Estimates, from a fitted model

# ML-estimated Debye temperature θ_D [kelvins]; ML-estimated heat conductivity [W/(m K)]; ML-estimated formation enthalpy [eV/atom]
HfNbSi = 380, 25, -0.78
GdCdCu4 = 270, 29, -0.22
hexagonal HfCo3 (P63/mmc) = 320, 25, -0.32
Sr2Rh = 170, 20, -0.20
Ir0.58Al0.0216Rh0.3384Se2 = 230, 3.4, -0.45
ZrPt2 = 250, 14, -1.02
Mo4In20.54S0.46 = 190, 5.2, -0.02
Eu7Cu44Bi23 = 190, 12, -0.13